Properties predicted by machine learning for known or invented materials:

At the ML-GGA-PBEsol level, trigonal Ba$_{3}$Sc$_{2}$In$_{4}$O$_{3}$ (No. 156) shows a resistivity at 300 K of 54 μΩ cm.
At the ML-RPBE level, the (010) surface of monoclinic CsO$_{3}$ (caesium ozonide) (No. 14) shows an adsorption energy of H by RPBE of -0.6 eV.
According to ML-r2SCAN meta-GGA, the (20$\bar{1}$) surface of monoclinic ordered Zr$_{0.6}$Ti$_{0.4}$ (No. 15) has a surface energy of 1.8 J/m².
According to ML-r2SCAN with HSE06 band edges, a tungsten-on-niobium substitution in monoclinic LuNbO$_{4}$ (lutetium orthoniobate) (No. 13) (remark: further charges may be stable) has a transition level above valence band (+1/0) of 3.8 eV.
At the ML-r2SCAN+rVV10 with HSE06 band edges level, Bi$_{4}$Ge$_{3}$O$_{12}$(100) with a LiOH(001) overlayer shows a valence offset (film less substrate) of 0.4 eV.
At the ML-r2SCAN+rVV10 level, BaYCuGe4S8 (P3m1) (temperature: 300) shows a mean lattice thermal conductivity with one isotope of each element at 300 K by the Boltzmann equation in r2SCAN of 1.2 W/(m K).
At the ML-r2SCAN+rVV10 level, the (110) surface of Tl2NaAlF6 (Fm-3m) shows an ionization potential of 7.2 eV.
According to ML-r2SCAN meta-GGA, the interchange of one Ac atom and one Y atom in monoclinic AcY$_{7}$O$_{12}$ (No. 14) (charge: 0) has an energy to exchange two nearby atoms of 0.2 eV.
At the ML-r2SCAN with HSE06 band edges level, a missing manganese atom in trigonal MnThGeO$_{6}$ (No. 149) (remark: further charges may be stable) shows a transition level above valence band (+1/0) of 1.5 eV.
According to ML-HSE06+SOC, the In$_{0.0625}$Al$_{0.125}$Ga$_{0.8125}$N/MgZnO (18.75% Mg) heterojunction (substrate: In$_{0.125}$Ga$_{0.875}$N(0001)) (remark: this method failed a lab check) has an electron barrier from the first layer into the second of -0.1 eV.
According to ML-RPBE, the (001) surface of AgSc2O4 (P2/m) has an adsorption energy of O by RPBE of 3.0 eV.
According to ML-HSE06+SOC, the In$_{0.5625}$Ga$_{0.4375}$As$_{0.25}$P$_{0.75}$/HgMgS (43.75% Hg) heterojunction (substrate: InP(001)) (remark: this method failed a lab check) has an electron barrier from the first layer into the second of -0.2 eV.
According to ML-r2SCAN+rVV10 on a learned potential's paths, Ge migration by the vacancy mechanism in GeZr (R3m) (charge: 2, path: the easiest) has a migration barrier of 0.7 eV.
At the ML-r2SCAN+rVV10 level, orthorhombic LaBi$_{3}$O$_{4}$Br$_{4}$ (No. 38) shows an estimated band gap of 2.7 eV.
At the ML-r2SCAN with HSE06's shift level, As$_{19}$Ge$_{22}$S$_{47}$Se$_{12}$ glass (remark: a learned potential made the glass; this method failed a lab check) shows an estimated Tauc gap of 2.0 eV.
According to ML-r2SCAN meta-GGA, Ru at infinite dilution in bcc vanadium metal has a heat of solution from its element of -1.3 eV.
According to ML-GW (G₀W₀@r2SCAN), orthorhombic Ba$_{3}$CaRuO$_{8}$ (No. 35) has an estimated band gap of 1.3 eV.
According to ML-r2SCAN meta-GGA, the (100) surface of orthorhombic VY$_{3}$Rh$_{4}$O$_{14}$ (No. 53) has a work function of 4.9 eV.
According to ML-r2SCAN+D3, Sn$_{23}$As$_{10}$Se$_{67}$ glass (remark: a learned potential made the glass) has a formation energy of -0.2 eV/atom.
According to ML-r2SCAN with hybrid band edges, a-HfZrO$_{4}$ on GaN (remark: a learned potential made the glass; this method failed a lab check) has an electron barrier of 1.5 eV.
According to ML-HSE06 hybrid DFT, the (102) surface of monoclinic PbNbF$_{7}$ (No. 11) (from the bulk band edges) has an ionization potential of 9.9 eV.
At the ML-r2SCAN meta-GGA level, rhombohedral Ca$_{5}$Zr$_{2}$Po$_{3}$O$_{15}$ (No. 161) (remark: without LO-TO splitting) shows a top optical phonon of 740 cm⁻¹.
At the ML-RPBE level, the (001) surface of tetragonal Sc$_{4}$GeS$_{3}$ (No. 123) shows an adsorption energy of H by RPBE of 0.5 eV.
At the ML-r2SCAN meta-GGA level, rhombohedral ThOS (thorium oxide sulfide) (No. 146) shows a bulk modulus of 132 GPa.